Neural-network predictions for possibly hypothetical materials (not first-principles results)

When the (001) surface of Ni3Zn2 (P-1) is calculated with ML-RPBE, the RPBE ΔE$_{ads}$(*H) is -0.4 eV. When Ba$_{3}$Th$_{4}$Ge$_{2}$Ir$_{6}$ (P$\bar{3}$m1, #164) is calculated with ML-r2SCAN, the modulus of elasticity in shear is 19 GPa.